Machine-learning estimates, not calculations

1. AlAs (space group F-43m), Ge migration by the interstitial mechanism, zinc-blende, charge +1: surrogate HSE06 hybrid DFT migration barrier 1.07 eV
2. Si (space group Fd-3m), Re migration by the vacancy mechanism, diamond-cubic, on Si's site, paired with a vacancy of Si, charge -2: surrogate HSE06 hybrid DFT migration barrier 1.98 eV